Estimates for ideal, clean interfaces

Calculations on Na(110) with a W<sub>5</sub>Si<sub>3</sub>(110) overlayer with estimated r²SCAN+rVV10 yield a work of separation W<sub>sep</sub> of 1.54 J/m². With estimated r²SCAN+rVV10, we obtain for HfN(100) with a K(100) overlayer a work of separation W<sub>sep</sub> of 0.41 J/m². With estimated r²SCAN+rVV10, we obtain for Ta<sub>2</sub>C(0001) with a Ta<sub>6</sub>S(10-1) overlayer a work of separation W<sub>sep</sub> of 4.42 J/m². With estimated r²SCAN+rVV10, we obtain for I4/mmm WSi2(001) on R-3 BaSnF6(10-10) (remark: this method failed a lab check: work of separation) a work of separation W<sub>sep</sub> of 0.58 J/m². Calculations on MgGeN<sub>2</sub>(100) with a Ti(0001) overlayer with estimated r²SCAN+rVV10 (remark: this method failed a lab check: work of separation) yield a work of separation W<sub>sep</sub> of 3.25 J/m². Calculations on LuRh<sub>2</sub>(100) with an α-W(100) overlayer with estimated r²SCAN+rVV10 yield a work of separation W<sub>sep</sub> of 5.33 J/m². With estimated r²SCAN+rVV10, we obtain for ZrAl<sub>3</sub>(001) with an YB<sub>4</sub>(110) overlayer a work of separation W<sub>sep</sub> of 2.97 J/m². With estimated r²SCAN+rVV10, we obtain for CoSi(100) with a Pd<sub>4</sub>S(001) overlayer a work of separation W<sub>sep</sub> of 3.72 J/m². Calculations on Ti(0001) on TaSi2(11−21) (C40 structure) with estimated r²SCAN+rVV10 (remark: this method has passed no lab check, and failed one on pairs that react) yield a work of separation W<sub>sep</sub> of 4.58 J/m². Calculations on the Ta-terminated TaN(10−11) (tungsten carbide type)/AgMg(110) interface with estimated r²SCAN+rVV10 (remark: this method has passed no lab check, and failed one on pairs that react) yield a work of separation W<sub>sep</sub> of 2.77 J/m². Calculations on Ta<sub>2</sub>Ni(110) with a TaS<sub>2</sub>(0001) overlayer with estimated r²SCAN+rVV10 yield a work of separation W<sub>sep</sub> of 3.07 J/m². With estimated r²SCAN+rVV10, we obtain for InI(010) with an Ag(111) overlayer (remark: this method failed a lab check: work of separation) a work of separation W<sub>sep</sub> of 0.73 J/m². With estimated r²SCAN+rVV10, we obtain for InSe(0001) (P6<sub>3</sub>/mmc) with a GaP(110) overlayer a work of separation W<sub>sep</sub> of 0.19 J/m². Calculations on YB<sub>2</sub>(11-20) with a NbAs(001) overlayer with estimated r²SCAN+rVV10 yield a work of separation W<sub>sep</sub> of 3.37 J/m². Calculations on hexagonal Co(0001) with a Ga(111) overlayer with estimated r²SCAN+rVV10 yield a work of separation W<sub>sep</sub> of 3.22 J/m². With estimated r²SCAN+rVV10, we obtain for P2/c ZnWO4(110) on Immm K2PtS2(001) a work of separation W<sub>sep</sub> of 0.68 J/m². With estimated r²SCAN+rVV10, we obtain for I4122 CdAs2(100) on R3m InSe(0001) a work of separation W<sub>sep</sub> of 0.35 J/m². With estimated r²SCAN+rVV10, we obtain for Sb(0001) with a NiB(010) overlayer a work of separation W<sub>sep</sub> of 1.14 J/m². With estimated r²SCAN+rVV10, we obtain for Nb(110) with a Ti<sub>9</sub>Se<sub>2</sub>(100) overlayer a work of separation W<sub>sep</sub> of 3.93 J/m². Calculations on Pd(110) with a Pt<sub>3</sub>Ge<sub>2</sub>(100) overlayer with estimated r²SCAN+rVV10 yield a work of separation W<sub>sep</sub> of 3.65 J/m². Calculations on HgCdTe<sub>2</sub>(100) [zincblende (110)] with a MnGa(001) overlayer with estimated r²SCAN+rVV10 (remark: this method failed a lab check: work of separation) yield a work of separation W<sub>sep</sub> of 1.74 J/m². Calculations on Li(111) with a V<sub>3</sub>B<sub>4</sub>(001) overlayer with estimated r²SCAN+rVV10 yield a work of separation W<sub>sep</sub> of 2.25 J/m². Calculations on LaMg<sub>3</sub>(111) with a Nb<sub>2</sub>Se(100) overlayer with estimated r²SCAN+rVV10 yield a work of separation W<sub>sep</sub> of 1.7 J/m². Calculations on Hf(0001) with a LaMg<sub>3</sub>(100) overlayer with estimated r²SCAN+rVV10 yield a work of separation W<sub>sep</sub> of 2.28 J/m². Calculations on ScAlO<sub>3</sub>(100) with a Nb(110) overlayer with estimated r²SCAN+rVV10 (remark: this method failed a lab check: work of separation) yield a work of separation W<sub>sep</sub> of 2.14 J/m². Calculations on ScNiBi(110) with a Cu(111) overlayer with estimated r²SCAN+rVV10 (remark: this method failed a lab check: work of separation) yield a work of separation W<sub>sep</sub> of 2.33 J/m². Calculations on tetragonal PbTiO<sub>3</sub>(100) with an YTaO<sub>4</sub>(010) overlayer with estimated r²SCAN+rVV10 yield a work of separation W<sub>sep</sub> of 1.14 J/m². With estimated r²SCAN+rVV10, we obtain for KLaO<sub>2</sub>(0001) with a tetragonal PbTiO<sub>3</sub>(100) overlayer a work of separation W<sub>sep</sub> of 0.46 J/m². Calculations on AgGaSe<sub>2</sub>(101) with a cubic NbN(100) overlayer with estimated r²SCAN+rVV10 (remark: this method failed a lab check: work of separation) yield a work of separation W<sub>sep</sub> of 1.18 J/m². Calculations on I4/mcm Zr2Ni(101) on P63/mmc WS2(0001) with estimated r²SCAN+rVV10 (remark: this method failed a lab check: work of separation) yield a work of separation W<sub>sep</sub> of 1.38 J/m². Calculations on Si(111) with a CaWO<sub>4</sub>(112) overlayer with estimated r²SCAN+rVV10 yield a work of separation W<sub>sep</sub> of 1.19 J/m². Calculations on Fd-3m Si(100) on P63mc BeO(0001)A with estimated r²SCAN+rVV10 yield a work of separation W<sub>sep</sub> of 2.19 J/m².